Machine-learning estimates, not calculations

According to estimated r2SCAN+rVV10, a FeNi3 (111)/CaPdF6 (01-12) stack (remark: this method failed a lab check: work of separation) has a work per unit area to separate the interface into two free surfaces of 1.86 J m-2.
According to estimated r2SCAN+rVV10, Fddd Sc2Se3(001) on Pbam Bi2Al4O9(010) has a work per unit area to separate the interface into two free surfaces of 0.43 J m-2.
According to estimated r2SCAN+rVV10, a Ru (10-10)/Si3Ge (110) [diamond structure (100)] stack (remark: this method failed a lab check: work of separation) has a work per unit area to separate the interface into two free surfaces of 4.22 J m-2.
At the estimated r2SCAN+rVV10 level, a TbAs (100)/Li2AgSb (100) stack (remark: this method failed a lab check: work of separation) shows a work per unit area to separate the interface into two free surfaces of 0.94 J m-2.
At the estimated r2SCAN+rVV10 level, a CaMg2As2 (10-11)/CrN (100) stack shows a work per unit area to separate the interface into two free surfaces of 0.9 J m-2.
According to estimated r2SCAN+rVV10, Y(0001) on Ta-ended Ta2N(10−11) (ε-Fe2N structure) (remark: this method has passed no lab check, and failed one on pairs that react) has a reversible work per unit area to separate the interface into two free surfaces of 3.55 J m-2.
At the estimated r2SCAN+rVV10 level, a TiN (100)/KLaS2 (10-14) stack (remark: this method failed a lab check: work of separation) shows a work per unit area to separate the interface into two free surfaces of 0.6 J m-2.
According to estimated r2SCAN+rVV10, Ir(001) on YB2(10−11) (aluminium diboride structure) (remark: this method has passed no lab check, and failed one on pairs that react) has a reversible work per unit area to separate the interface into two free surfaces of 4.47 J m-2.
According to estimated r2SCAN+rVV10, a Ti3AlC (100)/In (001) stack has a work per unit area to separate the interface into two free surfaces of 2.07 J m-2.
According to estimated r2SCAN+rVV10, a cubic CsPbBr3 (110)/InS (100) stack has a work per unit area to separate the interface into two free surfaces of 0.16 J m-2.
At the estimated r2SCAN+rVV10 level, ZrO2 (001) (tetragonal zirconia type) with a Cu3Au (111) overlayer (remark: this method failed a lab check: a work of adhesion's change between two substrates) shows a reversible work per unit area to separate the interface into two free surfaces of 0.83 J m-2.
According to estimated r2SCAN+rVV10, Pm-3m Cu3Au(100) on I-42m Cu2WS4(001) (remark: this method failed a lab check: work of separation) has a work per unit area to separate the interface into two free surfaces of 1.17 J m-2.
According to estimated r2SCAN+rVV10, a NiS (11-20)/CoSi (110) stack has a work per unit area to separate the interface into two free surfaces of 1.77 J m-2.
According to estimated r2SCAN+rVV10, P42/mnm ZnF2(100) on P4/nmm PrOI(001) has a work per unit area to separate the interface into two free surfaces of 0.27 J m-2.
According to estimated r2SCAN+rVV10, a Pm (0001)/SrZnO2 (100) stack (remark: this method failed a lab check: work of separation) has a work per unit area to separate the interface into two free surfaces of 1.93 J m-2.
At the estimated r2SCAN+rVV10 level, Mo-terminated rhombohedral MoB2-type MoB2 (0001) with a Ca (111) overlayer (remark: this method has passed no lab check, and failed one on pairs that react) shows a reversible work per unit area to separate the interface into two free surfaces of 2.23 J m-2.
At the estimated r2SCAN+rVV10 level, a SmRh (110)/SrZn2As2 (10-11) stack (remark: this method failed a lab check: work of separation) shows a work per unit area to separate the interface into two free surfaces of 1.47 J m-2.
According to estimated r2SCAN+rVV10, a Cr3C (010)/Co2AlSi2 (0001) stack has a work per unit area to separate the interface into two free surfaces of 5.46 J m-2.
According to estimated r2SCAN+rVV10, R3m BaTiO3(11-20) on Fd-3m Si(111) has a work per unit area to separate the interface into two free surfaces of 1.78 J m-2.
At the estimated r2SCAN+rVV10 level, a Nb3B4 (001)/BaMg2As2 (0001) stack (remark: this method failed a lab check: work of separation) shows a work per unit area to separate the interface into two free surfaces of 1.94 J m-2.
According to estimated r2SCAN+rVV10, an InGaP2 (100) [zincblende (110)]/cubic GaN (110) stack has a work per unit area to separate the interface into two free surfaces of 1.54 J m-2.
According to estimated r2SCAN+rVV10, a NbAu2 (11-20)/NdSe (100) stack has a work per unit area to separate the interface into two free surfaces of 2.08 J m-2.
According to estimated r2SCAN+rVV10, a LaRh (010)/Th (100) stack has a work per unit area to separate the interface into two free surfaces of 2.04 J m-2.
According to estimated r2SCAN+rVV10, Pm-3m TiIr3(110) on P-4m2 InGaSb2(100) [zincblende (110)] (remark: this method failed a lab check: work of separation) has a work per unit area to separate the interface into two free surfaces of 2.95 J m-2.
According to estimated r2SCAN+rVV10, a Cs (100)/Ti2O3 (0001) stack has a work per unit area to separate the interface into two free surfaces of 0.92 J m-2.
According to estimated r2SCAN+rVV10, a Ta5B6 (111)/TbNiSb (100) stack (remark: this method failed a lab check: work of separation) has a work per unit area to separate the interface into two free surfaces of 2.95 J m-2.
At the estimated r2SCAN+rVV10 level, a Bi (0001)/Ag (111) stack shows a work per unit area to separate the interface into two free surfaces of 0.98 J m-2.
According to estimated r2SCAN+rVV10, Fd-3m HfMo2(100) on Fm-3m PtSn2(111) has a work per unit area to separate the interface into two free surfaces of 3.11 J m-2.
At the estimated r2SCAN+rVV10 level, a PdAs2 (100)/Y2BiO2 (001) stack shows a work per unit area to separate the interface into two free surfaces of 2.68 J m-2.
According to estimated r2SCAN+rVV10, a SiC (110) [F-43m]/Gd2O3 (110) stack has a work per unit area to separate the interface into two free surfaces of 1.84 J m-2.
At the estimated r2SCAN+rVV10 level, a Tm (10-11)/Ti3Se4 (10-10) stack shows a work per unit area to separate the interface into two free surfaces of 2.43 J m-2.
According to estimated r2SCAN+rVV10, a ZrSi2 (010)/AlSb (110) stack (remark: this method failed a lab check: work of separation) has a work per unit area to separate the interface into two free surfaces of 1.8 J m-2.